A fitted model's guesses (not simulated directly)

According to ML-DFT-HSE06, a magnesium substitutional on lanthanum in La2ZnPtO6 in P21/c (remark: further charges may be stable) has a transition level above valence band (0/-1) of 0.29 eV.
At the ML-r²SCAN+rVV10, without spin-orbit coupling, over all directions level, PbY2O4 in Pnma shows a mean electron mass of 0.86 m_e.
At the ML-DFT-r2SCAN level, Zn2AgBiSe3S in P3m1 shows a mean lattice thermal conductivity with one isotope of each element at 300 K by the Boltzmann equation in r2SCAN of 1.18 W/(m K).
At the ML model of a dielectric-dependent hybrid with spin–orbit coupling level, Ba0.5Sr0.5TiO3/KNbO3 grown on PbSn0.5Ti0.5O3(001) (remark: this method failed a lab check) shows an electron barrier from the first layer into the second of -0.53 eV.
According to ML-r²SCAN and r²SCAN+rVV10, Sr3GeTeS4 in Cmcm has an electronic permittivity of 5.17.
At the ML-DFT-r2SCAN level, a neutral holmium vacancy in CaFe2O4-type BaHo2O4 (Ho-rich) shows a defect formation energy of 13.45 eV.
According to ML-r²SCAN+rVV10, amorphous Nb87La13 oxide (remark: a learned potential made the glass) has a Young's modulus of 67 GPa.
At the ML-DFT-r2SCAN level, IrIn6Ge2O9 in Fm-3m shows an electronic permittivity by r2SCAN of 6.54.
According to ML-r²SCAN+rVV10 with HSE06 band edges, the Au(110)/1L WSe2 junction (remark: this method failed a lab check) has an electron barrier of 0.72 eV.
At the ML-r²SCAN+rVV10 level, KLiS in P4/nmm (at 300 kelvin) shows an isotopically pure lattice thermal conductivity of 3.9 W/(m K).
According to ML-r²SCAN+D3, amorphous S23Se77 (remark: a learned potential made the glass) has a formation energy of 0.08 eV/atom.
According to ML-r²SCAN on a learned potential's paths, migration of the magnesium vacancy in Mg2Ga2O5 in Ima2 (ion charge: 2, path: the easiest) has a migration barrier of 1.24 eV.
At the ML-r²SCAN with HSE06 band edges level, CaSi on 3C-SiC(001) (remark: this method failed a lab check) shows an electron barrier of 0.37 eV.
According to ML-DFT-r2SCAN, Co2NiGaN in P4/mmm has a shear modulus of 95 GPa.
According to ML-DFT-r2SCAN, NaLa3SnS7 in P63 has an estimated band gap of 2.60 eV.
At the ML-r²SCAN, quasi-harmonic to first order level, Y2HgN in Cmcm shows a mean linear thermal expansion at 300 K by r2SCAN of 11.2 10⁻⁶/K.
According to ML-HSE06 with spin–orbit coupling, AlP/Al0.0625Ga0.9375As0.4375P0.5625 on Ge(110) (remark: this method failed a lab check) has an electron barrier from the first layer into the second of 0.40 eV.
According to ML-r²SCAN+rVV10 with HSE06 band edges, the Zn(0001)/MgTiO3(0001) interface has an electron barrier of 1.73 eV.
At the ML-r²SCAN+rVV10 level, Cs5AgO2Se in P4/mmm shows a hole mass of 2.04 m_e.
According to ML-r²SCAN+rVV10, Pt(100) on top of Al(100) (remark: this method failed a lab check) has a work of separation of 6.00 J/m².
According to ML-DFT-r2SCAN, Pd4AgHg3 in P4/mmm has a phonon-limited resistivity at 300 K of 4.47 μΩ cm.
At the ML model of a dielectric-dependent hybrid with spin–orbit coupling level, PbHfO3/PbZrO3 on SrTiO3(001) (remark: this method failed a lab check) shows a hole barrier from the first layer into the second of 0.01 eV.
According to ML-r²SCAN with hybrid band edges, amorphous Al2O3 on an InSb substrate (remark: a learned potential made the glass; this method failed a lab check) has an electron barrier of 3.38 eV.
At the ML-DFT-r2SCAN level, YBS3O12 in C2/c shows an estimated band gap of 6.32 eV.
At the ML-DFT-r2SCAN level, MgTb2Se4 in Fd-3m shows a shear modulus of 20.7 GPa.
According to ML-r²SCAN+rVV10 with HSE06 band edges, hexagonal NbN(10-10) deposited on KErTe2(0001) (remark: this method failed a lab check; 4f levels left out) has an electron barrier of 2.06 eV.
According to ML-r²SCAN with HSE06 band edges, P on Lu's site in LuPO4 in I41/a (in the growth that favours it most) (remark: further charges may be stable) has a formation energy with Fermi level in mid gap of 3.15 eV.
According to ML-DFT-r2SCAN, Cd3Al7Ge12 in P-6m2 has a bulk modulus of 64 GPa.
At the ML-DFT-r2SCAN level, NiSi metallic glass (atomic ratio Ni:Si = 85:15) (remark: a learned potential made the glass) shows a density of 8.35 g/cm³.
At the ML-DFT-r2SCAN level, a-AsTeSe (atomic ratio As:Te:Se = 29:33:38) (remark: a learned potential made the glass) shows a static dielectric constant of 18.2.
According to ML-DFT-r2SCAN, Ta4N5 in I4/m has a shear modulus of 186 GPa.
According to ML-DFT-r2SCAN, the (1-20) facet of Zr13Fe2Ge3Pt9 in P1 has a work function of 3.94 eV.